# A fitted model's guesses for possibly hypothetical materials

When amorphous Ge69In21Ga10 oxide is calculated with ML-r2SCAN+rVV10 (remark: a learned potential made the glass), the formation energy is -1.75 eV/atom. When a Fm-3m Cs₂TeCl₆ (110)/R3c BiFeO₃ (11-20) stack is calculated with ML-r2SCAN+rVV10 with HSE06 band edges, the valence offset (film less substrate) is -0.34 eV. When the IrPt₃Al₆(01-12) surface [P3m1] is calculated with ML-r2SCAN meta-GGA, the adsorption energy of O by r2SCAN is -0.93 eV. When a Pbcn W₂C (101) contact to Pm-3m BaSnO₃ (110), coincidence cell 2 is calculated with ML-r2SCAN+rVV10 with HSE06 band edges (remark: this method failed a lab check), the electron barrier is -0.58 eV. We ran ML-r2SCAN meta-GGA on the Th₃₅Zr₂Sc₃Co₉(010) surface [P222₁] and found that its surface energy is 1.23 J/m2. When amorphous 56.2SiO₂-39.6SrO-4.2B₂O₃ (mol%) is calculated with ML-r2SCAN+rVV10 (remark: a learned potential made the glass), the formation energy is -3.12 eV/atom. When the Hf₂Ti₃V₂Cr₃O₂₀(10-14) surface [R-3] is calculated with ML-r2SCAN+rVV10, the ionization potential is 6.28 eV. We ran ML-HSE06 hybrid DFT on YbMnV₃Cu₃O₄ [Pnma] and found that its estimated band gap is 0.00 eV. When the Ta₂N₃F(010) surface [P-1] (from the bulk band edges) is calculated with ML-r2SCAN meta-GGA, the ionization potential is 7.02 eV. We ran ML-r2SCAN meta-GGA on the SrIrGe₃(100) surface [I4mm] and found that its adsorption energy of O by r2SCAN is -0.90 eV. We ran ML-r2SCAN meta-GGA on the (102) surface of Mn2NiCo4Sb [P4/mmm] and found that its surface energy is 2.00 J/m2. When amorphous Si₀.₅₆Sc₀.₂Al₀.₁₇Y₀.₀₇O₁.₁₆₆N₀.₄₁ is calculated with ML-r2SCAN meta-GGA (remark: a learned potential made the glass), the estimated gap with tail states is 3.36 eV.